Values estimated by a neural network for materials that may not exist (not simulated directly)

ordered Ag₃Ta₀.₅Nb₀.₅Se₄ [P-4m2] was studied in ML-r2SCAN+rVV10 and r2SCAN, where its size of hydrostatic d equals 0.00 pC/N.
Within ML-r2SCAN, ordered Zn₀.₅Mg₀.₅F₂ [Cmc2₁] is found to have a size of hydrostatic d of 0.99 pC/N.
Within ML-r2SCAN, Ca₃Ti₂O₇ [Cmc2₁] is found to have a size of hydrostatic d of 13.59 pC/N.
CsNdSiS4 [P212121] was studied in ML-r2SCAN+rVV10 and r2SCAN, where its size of hydrostatic d equals 0.04 pC/N.
Within ML-r2SCAN+rVV10 and r2SCAN, HfSnTe₄ [Cmc2₁] is found to have a size of hydrostatic d of 7.20 pC/N.
Within ML-r2SCAN+rVV10 and r2SCAN, Ag₂CdGeTeS₃ [Cm] is found to have a size of hydrostatic d of 1.15 pC/N.
Cs₄RaSn₃Se₉ [R3] was studied in ML-r2SCAN+rVV10 and r2SCAN, where its size of hydrostatic d equals 1.09 pC/N.
Within ML-r2SCAN+rVV10 and r2SCAN, RbSnBi [P6₃mc] is found to have a size of hydrostatic d of 3.47 pC/N.
Within ML-r2SCAN and HSE06, KO3 [Imm2] is found to have a size of hydrostatic d of 4.95 pC/N.
Within ML-r2SCAN+rVV10 and r2SCAN, PdF4 [P212121] is found to have a size of hydrostatic d of 0.00 pC/N.
BaCa2Fe2Si4O14 [P1] was studied in ML-r2SCAN+U and HSE06, where its size of hydrostatic d equals 5.06 pC/N.
MoO(AsO4) [Cc] was studied in ML-r2SCAN+U and HSE06, where its size of hydrostatic d equals 14.33 pC/N.